Compound & Symmetry & System & Functional & Mean in-plane tensile surface stress [N/m] \\
\hline
hexagonal Ni6CoSb2 & P-62m, no. 189 & (10-10) surface plane & ML-r2SCAN meta-GGA & 2.31 \\
tetragonal BaNi2Al2 & I4/mmm, no. 139 & (112) surface plane & ML-r2SCAN meta-GGA & 0.39 \\
La8Co2NiAg2 & P-3m1 & (01-12) surface & ML-r2SCAN meta-GGA & 0.47 \\
HfZn3 & I4/mmm & (105) surface & ML-r2SCAN meta-GGA & 1.54 \\
BaLaCuSe3 & Pnma & (230) surface & ML-r²SCAN+rVV10 & 0.57 \\
CaNiO2 & Pna21 & (010) surface & ML-r2SCAN meta-GGA & 0.77 \\
orthorhombic CaPdAl & Pbcm, no. 57 & (010) surface plane & ML-r2SCAN meta-GGA & 0.84 \\
tetragonal Ag2AuGeSe4 & I-42m, no. 121 & (110) surface plane & ML-r2SCAN meta-GGA & 0.38 \\
rhombohedral NaInSe2 & R-3m, no. 166 & (10-14) surface plane & ML-r2SCAN meta-GGA & 0.85 \\
tetragonal LaScSb & P4/nmm, no. 129 & (001) surface plane & ML-r2SCAN meta-GGA & 0.63 \\
trigonal RaGaN & P-3m1, no. 164 & (01-12) surface plane & ML-r2SCAN meta-GGA & 0.43 \\
orthorhombic VNb2O7 & Fdd2, no. 43 & (100) surface plane & ML-r²SCAN+U & 1.62 \\
tetragonal Hf4NbZn3 & P4/mmm, no. 123 & (100) surface plane & ML-r2SCAN meta-GGA & 2.00 \\
orthorhombic Bi2CuSnS5 & Cmc2_1, no. 36 & (110) surface plane & ML-r2SCAN meta-GGA & 0.08 \\
monoclinic Sr2Fe(BO3)2 & C2/m, no. 12 & (11-2) surface plane & ML-r²SCAN+U & 0.66 \\
orthorhombic Ag3In & Pmmn, no. 59 & (001) surface plane & ML-r2SCAN meta-GGA & 1.04 \\